A fitted model's guesses for known or invented materials (not first-principles results).

La₃SO₆Cl₃ (P6₃/m, hexagonal) / ML-r2SCAN meta-GGA (remark: without LO-TO splitting) / top optical phonon: 1109 cm⁻¹
K2Pb(SeO3)2 (R-3m) / ML-r2SCAN meta-GGA / static permittivity: 15.4
amorphous SiO2/HfO2 with an oxide layer of 75% P and 25% Ti / ML-r2SCAN meta-GGA (remark: a learned potential made the glass; this method failed a lab check; the HfO2 is largely crystalline) / threshold shift: -0.424 V
FeSc (Cmcm, orthorhombic), (110) surface plane / ML-r2SCAN meta-GGA / surface energy: 1.51 J/m²
AlSb/In₀.₅Ga₀.₅As₀.₉₃₇₅Sb₀.₀₆₂₅ heterojunction, pseudomorphic on GaSb(110) / ML-HSE06 + SOC (remark: this method failed a lab check) / hole barrier from the first layer into the second: 0.04 eV
PrRa₄O (I4₁/a, tetragonal) / ML-r2SCAN meta-GGA / plasma frequency: 1.43 eV
Sn₂Pt₉Cr (P4/mmm, tetragonal), Vac(Cr)⁰ center, Cr-rich / ML-r2SCAN meta-GGA / defect formation energy: 1.38 eV
Ga₃InO₆ (R3, rhombohedral) / ML-r2SCAN meta-GGA / static permittivity: 14.0
Bi₂CuGd (I4/mmm, tetragonal), (103) surface plane / ML-r2SCAN+rVV10 / work function: 4.02 eV
Pd, Ba at infinite dilution / ML-r2SCAN meta-GGA / heat of solution from its element: 0.56 eV
amorphous La62Zn28Ni7Si3 oxide / ML-r2SCAN+rVV10 (remark: a learned potential made the glass) / formation energy: -3.06 eV/atom
Si₀.₆₇Al₀.₃₃O₁.₂₂N₀.₄₁ glass / ML-r2SCAN+rVV10 (remark: a learned potential made the glass) / Young's modulus: 128 GPa